Surrogate-model predictions

Calculations on the Mg_Hf substitutional defect adjacent to a single Cu atom replacing Zr in HfZrO4 in Pc (an ordered alloy) with ML-predicted HSE06 (remark: shallow levels aren't counted) yield a 0/-1 level, VBM-referenced of 0.99 eV.
Calculations on the nearest-neighbour configuration of Co at an interstitial site and the Ge monovacancy in diamond-cubic Ge in Fd-3m with ML-estimated HSE06 (remark: shallow levels aren't counted) yield a (-1/-2) level measured from the valence band maximum of 0.44 eV.
Calculations on Mo on Ga's site next to interstitial Li in zinc-blende GaAs with ML-HSE06 (remark: shallow levels aren't counted) yield a transition level above valence band (+2/+1) of 0.42 eV.
Calculations on a single P atom replacing N as a nearest neighbour of the P-on-Al substitution in wurtzite AlN in P63mc with ML-estimated HSE06 (remark: shallow levels aren't counted) yield a transition level above valence band (0/-2) of 4.92 eV.